Within ML-r²SCAN, Ti8AlGe2 (space group C2/m) is found to have an unscreened plasma frequency of 1.42 eV.
Within ML-r2SCAN with HSE06 band edges, TaPd2 in contact with 4H-SiC(0001) (remark: this method failed a lab check) is found to have an Ec − EF at the interface of 1.42 eV.
bilayer Ni2PTe2 was studied in ML-r2SCAN+rVV10 (remark: this method failed a lab check), where its reversible work of separation per unit interface area equals 0.361 J/m2.
Hf2FeAgSb2 (space group I-42d) was studied in ML-r²SCAN (remark: without LO-TO splitting), where its highest optical phonon frequency at Γ equals 243 1/cm.